Formula  Symmetry  System  Functional  Remark  Result
BaMg2(PO4)2  R-3m  -  ML-r²SCAN  -  static relative permittivity 10.5
Ca4PtO6(11-20) surface  R-3c, rhombohedral  from the bulk band edges  ML-HSE06  -  ionization potential (IP) 4.79 eV
a-Sb0.32Se0.31Te0.21As0.16  -  -  ML-r2SCAN+rVV10  a learned potential made the glass  elastic modulus (E) 20.0 GPa
Ir alloyed with K (T = 550 K)  -  -  ML-r²SCAN  -  free energy of grain boundary segregation -2.13 eV
a-HfO2 with a crystalline V3Tc overlayer  -  -  ML-r²SCAN  a learned potential made the glass; this method failed a lab check  effective work function of the metal on the dielectric 3.90 eV
La6Mg10Nb6Bi5  P-1, triclinic  -  ML-r²SCAN  -  plasma frequency 1.60 eV
TiMoSi2  P4/mbm  -  ML-r²SCAN  -  formation energy from the elements -0.53 eV per atom
MnTi3S8  R-3m, rhombohedral  -  ML-r2SCAN+rVV10  -  G 21.6 GPa